Rough figures, taken from calculations and perturbed at random

Task: estimate the approximate r2SCAN result for vacancy-mediated Zr_Al (V_Al partner) [-2] in Al2O3 (space group C2/m) (θ-phase).
Answer: hopping barrier for long-range diffusion (along [0 1 0]) 2.62 eV

Q: What does approximate HSE06 give for an extra, interstitial H atom beside C in place of one O atom in beta-Ga2O3 (remark: C_O–H_i(+5) may not be converged; the host may rearrange around C_O–H_i(+5))?
A: The transition level above valence band (+5/+3) is 1.59 eV.

Task: estimate the approximate HSE06 result for Mg at a Hf site next to an Y atom occupying a Zr site in Hf0.5Zr0.5O2 in hafnia's polar orthorhombic form, with Hf and Zr in alternate (001) planes.
Answer: binding energy at E_F = mid-gap -0.2 eV

Task: estimate the approximate HSE06 result for a nearest-neighbor pair of Ti on the Hf site and Sc at a Hf site in o-HfO2 (space group Pca21) (remark: the host may rearrange around Sc_Hf–Ti_Hf(+2); the host may rearrange around Sc_Hf(+1)).
Answer: binding energy (positive if they attract) (Sc_Hf(+1) + Ti_Hf(+1) → Sc_Hf–Ti_Hf(+2)) 0.23 eV

Task: estimate the approximate r2SCAN result for Fe on interstitial sites in the +2 charge state in GaN (wurtzite, unpaired electrons: 4).
Answer: migration barrier (within the (0 0 1) plane) 1.08 eV

Task: estimate the approximate HSE06 result for Ti on Hf's site next to a vacancy of Hf in hafnon (HfSiO4) (remark: the host may rearrange around Ti_Hf–v_Hf(+2); the host may rearrange around v_Hf(+2)).
Answer: stabilization energy of the pair in Ti_Hf(0) + v_Hf(+2) → Ti_Hf–v_Hf(+2) 0.5 eV

Task: estimate the approximate HSE06 result for N in place of one C atom paired with a N_C substitution in β-SiC.
Answer: E_B (neutral) -0.88 eV

Q: What does approximate HSE06 give for a nearest-neighbor pair of N substituting for Si and Ge replacing a Si atom in silicon?
A: The binding energy for E_F pinned at mid-gap is -0.03 eV.

Task: estimate the approximate HSE06 result for the Al monovacancy paired with a single O atom replacing N at nearest-neighbour distance in wurtzite AlN.
Answer: transition level above valence band (0/-1) 1.7 eV